Q: What does ML-r2SCAN meta-GGA give for copper containing dissolved tellurium at 500 kelvin?
A: The GB segregation free energy is -0.96 eV.

Task: estimate the ML-r2SCAN meta-GGA result for iridium containing dissolved chromium at 700 kelvin.
Answer: GB segregation free energy -0.11 eV